Rough figures, taken from calculations and perturbed at random.

Going by approximate r2SCAN+rVV10 with HSE06 band edges, the valence offset (film less substrate) for the cubic InSb(111)A/cubic HfO2(111) heterojunction should be 4.13 eV.
The value we adopt for the approximate r2SCAN+rVV10 with HSE06 band edges valence offset (film less substrate) of the tetragonal CaHCl(001)/monoclinic SrAl4O7(110) heterojunction is about 1.11 eV.
Entry for Pnma CaMnO3(001) on P21/m ZrSe3(001): approximate r2SCAN+rVV10 with HSE06 band edges valence offset (film less substrate) = about -1.3 eV.
With exchange and correlation described by approximate r2SCAN+rVV10 with HSE06 band edges, the valence offset (film less substrate) for the cubic BaTe(100)/SiC(100) (F-43m) heterojunction is about -0.12 eV.
Question: For Cmcm BaPdS2(010) on P4/nmm LaSF(001), what is the valence offset (film less substrate) in approximate r2SCAN+rVV10 with HSE06 band edges? Answer: about 2.1 eV.
With the approximate r2SCAN+rVV10 with HSE06 band edges functional, the valence offset (film less substrate) for I4/mmm Ba2ZrO4(001) on R-3m RbHoS2(0001) (remark: 4f levels left out) works out to about -2.1 eV.
Checked the approximate r2SCAN+rVV10 with HSE06 band edges valence offset (film less substrate) for the tetragonal HgCdTe2(100) [zincblende (110)]/hexagonal CdSe(10-10) heterojunction and got 0.27 eV.
The valence offset (film less substrate) that approximate r2SCAN+rVV10 with HSE06 band edges assigns to Fm-3m Na2Se(110) on Pnma Sb2S3(100) is about -0.40 eV.
Approximate r2SCAN+rVV10 with HSE06 band edges predicts the valence offset (film less substrate) for P21/c ZrO2(11-1) on P212121 Rb2S5(001) to be -1.32 eV.
Density functional theory with approximate r2SCAN+rVV10 with HSE06 band edges puts the valence offset (film less substrate) for the cubic Y2O3(110)/SiC(110) (F-43m) heterojunction at -2.4 eV.
Next is the orthorhombic Si2N2O(100)/rhombohedral MoS2(0001) heterojunction, where approximate r2SCAN+rVV10 with HSE06 band edges puts the valence offset (film less substrate) at about -4.33 eV.
Approximate r2SCAN+rVV10 with HSE06 band edges puts the valence offset (film less substrate) for the orthorhombic Ca2SnO4(101)/monoclinic ZrSe3(001) heterojunction at about -1.03 eV.
